Properties predicted by machine learning for materials that may not exist (not first-principles results).

Calculations on V_{Sc}^0 in Sc2CuGe (space group Amm2, orthorhombic) (μ_Sc at the Sc-rich limit) with ML-r2SCAN yield an energy of formation of 2.87 eV.
With ML-r²SCAN+rVV10, we obtain for V_{Na}^0 in Na3Y2ScS6 (space group C2/m, monoclinic) (μ_Na at the Na-rich limit) an energy of formation of 3.94 eV.
With ML-r²SCAN+rVV10, we obtain for V_{As}^0 in ordered Ga0.5Al0.5As (space group I-42d, tetragonal) (μ_As at the As-rich limit) an energy of formation of 4.20 eV.
With ML-r2SCAN, we obtain for V_{Sb}^0 in ordered Zr0.25Hf0.75Sb (space group Cmmm, orthorhombic) (μ_Sb at the Sb-rich limit) an energy of formation of 2.98 eV.
Calculations on a neutral Se vacancy in Cd6In3AsSe12 (space group C2) (Se-rich) with ML-r²SCAN+rVV10 yield an energy of formation of 1.79 eV.
Calculations on V_{N}^0 in La3B2N3 (space group P2/m, monoclinic) (μ_N at the N-rich limit) with ML-r2SCAN yield an energy of formation of 3.01 eV.
Calculations on V_{Mg}^0 in Na2Mg2O3 (space group P2_1/c, monoclinic) (μ_Mg at the Mg-rich limit) with ML-r2SCAN yield an energy of formation of 7.74 eV.
Calculations on v_{V}^0 in ScVO4 (space group I4_1/amd, tetragonal) (μ_V at the V-rich limit) with ML-r2SCAN yield an energy of formation of 12.94 eV.